Predictions of a model fitted to DFT for known or invented materials (not calculations).

Within ML-r²SCAN, As₆O₄₀Sr₅V₄Zr₅ in #119 is found to have a vibrational free energy F_vib at T = 600 K of -39 meV/atom. Within ML-r²SCAN, the actinium magnesium hydride AcMg₂H₇ in #92 is found to have an electron effective mass in the ab plane of 1.3 mₑ. RuPtO4 in I41md was studied in ML-r²SCAN, where its predicted ∂E_g/∂(ln V) equals 0.0 eV. the scandium zirconium nitride Sc₆Zr₂N in #160 was studied in ML-r²SCAN, where its R at λ = 450 nm equals 50 %.